Properties predicted by machine learning for materials that may not exist (not first-principles results):

In0.4375Al0.5625As0.875P0.125/In0.6875Ga0.3125P on InP(001) was studied in ML-HSE06 with spin–orbit coupling (remark: this method failed a lab check), where its ΔEc (In0.6875Ga0.3125P relative to In0.4375Al0.5625As0.875P0.125) equals -0.28 eV. Na at an interstitial site (Na_i) in monoclinic Nb2O5 [C2/c] was studied in an ML model of the study of a defect (r2SCAN, against HSE06's band edges) (remark: further charges may be stable), where its defect formation energy for a midgap Fermi level, minimized over the allowed atomic chemical potentials equals -0.42 eV.